formula; space group; system; theory; migration barrier Em [eV]
BaSrAg2P2; Pm; barium vacancy diffusion, ion charge: 2, path: the easiest; ML-r2SCAN on a learned potential's paths; 1.54
SnBi2B4S2O8; C2/c; bismuth vacancy diffusion, ion charge: 3, path: the easiest; ML-r2SCAN+rVV10 on a learned potential's paths; 1.52